Ba2AgZn4Pd3 intermetallic in P-4m2, interchange of one Pd atom and one Zn atom, charge: 0 / ML-r2SCAN / formation energy of a close antisite pair 0.3 eV
ordered HgGeAs1.5P0.5 in C2, (210) surface plane / ML-r2SCAN / ionisation energy 5.0 eV
Pmn2_1 Cu2HgSiS4 (110) contacted by Fm-3m TiN (100) / ML-r2SCAN+rVV10 with HSE06 band edges (remark: this method failed a lab check) / φBn 0.4 eV
ordered CdGa0.5Al0.5SbTe in Pm / ML-r2SCAN+rVV10 / compression modulus 47 GPa